Estimates for ideal, clean interfaces

According to ML-r²SCAN+rVV10, Pm-3m Ni3Si(110) on Fm-3m Rb2SnCl6(110) (remark: this method failed a lab check: work of separation) has an ideal work of separation (W_sep) of 1.3 J/m^2.

According to ML-r²SCAN+rVV10, hexagonal LaCu2(10-11)/cubic LiI(100) (remark: this method failed a lab check: work of separation) has an ideal work of separation (W_sep) of 0.6 J/m^2.